Surrogate-model predictions

At the estimated DFT-HSE06 level, an Ag dopant on a Si site complexed with Li in an interstitial position in alpha-quartz silicon dioxide (P3$_2$21) (remark: shallow levels aren't counted) shows a trap level E$_t$ − E$_v$ (0/+1) of 0.73 eV.
According to ML-DFT-HSE06, a Mg dopant on a Ga site complexed with a W dopant on a Ga site in ZB gallium(III) arsenide has an E$_{bind}$ (neutral defects, positive if bound) of 1.36 eV.
At the estimated DFT-HSE06 level, Na on Zr's site next to a vacancy of Zr in monoclinic ZrO2 (P21/c) shows an E$_{bind}$ ($\mathrm{Na_{Zr}}$′ + $\mathrm{v_{Zr}}^{×}$ + h⁺ ⇌ ($\mathrm{Na_{Zr}}$-$\mathrm{v_{Zr}}$)$^{×}$, positive if bound) of 1.79 eV.
According to estimated DFT-HSE06, a Be dopant on an In site complexed with a Si dopant on a Ga site in monoclinic IGZO (P2/m) (long-range-ordered alloy) (remark: shallow levels aren't counted) has a trap level E$_t$ − E$_v$ (0/+1) of 0.53 eV.
At the ML-estimated DFT-HSE06 level, a vacancy of N next to interstitial K in h-BN (P63/mmc) shows an E$_{bind}$ (p-type limit, E$_F$ = E$_v$, positive if bound) of -0.33 eV.
According to ML-predicted DFT-HSE06, a Ga dopant on a Si site complexed with a Sn dopant on a Si site in 4H-silicon carbide (remark: shallow levels aren't counted) has a trap level E$_t$ − E$_v$ (-1/0) of 0.29 eV.
According to surrogate DFT-HSE06, a Mg dopant on a La site complexed with a Zr dopant on a La site in hexagonal lanthanum(III) oxide (P$\bar{3}$m1) has an E$_{bind}$ ($\mathrm{Mg_{La}}$′ + $\mathrm{Zr_{La}}$′ ⇌ ($\mathrm{Mg_{La}}$-$\mathrm{Zr_{La}}$)′′, positive if bound) of 0.19 eV.
At the ML-DFT-HSE06 level, an Al dopant on a Ga site complexed with a S dopant on a P site in cubic gallium(III) phosphide shows an E$_{bind}$ ($\mathrm{Al_{Ga}}^{×}$ + $\mathrm{S_{P}}^{•}$ ⇌ ($\mathrm{Al_{Ga}}$-$\mathrm{S_{P}}$)$^{•}$, positive if bound) of 0.07 eV.